Estimates, from a fitted model

# ML-estimated forbidden gap [electron volts]; ML-estimated volume modulus [GPa]
Hg6.75Cu0.75As4Cl6 | 1.64 33
Cd2YbO4Cl | 2.59 90
Cu0.3Ga4.7GePb4S12 | 2.15 38
Cd3.92Co0.08As2Br3 | 1.91 32
TmV2LaO8 | 3.44 120
NbTl3Se4 | 1.73 24
NaNdIn4S8 | 1.99 62
Sc6Cd(SiSe7)2 | 1.59 57
Ho4MnGe2S7O7 | 2.51 90
La12Zr0.25Sn0.75O20 | 5.18 120
ZnSe0.95Te0.05 | 2.54 63
SiC0.9Ti0.1 | 1.78 190
CuSrS2 | 1.39 58
TmB3H12 | 6.09 19
EuAgO2 | 2.85 90
SrNd2O4 | 4.87 110
Zn1.08Cd1.92P2 | 0.92 67
Cs2Cd3(GeSe4)2 | 2.29 21
B2.85SiGa0.15 | 1.97 140
Cr2Te2S9 | 1.11 27
FeN2O2Se2 | 2.20 25
K3TlS3 | 2.15 18
InP0.72Sb0.28 | 0.85 62
MgTl2GeSe4 | 1.52 26